A fitted model's guesses for possibly hypothetical materials (not simulated directly).

## (010)-oriented SrMn3(P2O7)2 surface (No. 14)
ML-r2SCAN+U results
E_vac − E_VBM: 6.28 eV

## Ge/InP heterostructure, (001) orientation, at the in-plane lattice constant of GaAs
ML-HSE06 with spin–orbit coupling results
remark: this method failed a lab check
valence-band edge of Ge above that of InP: 0.80 eV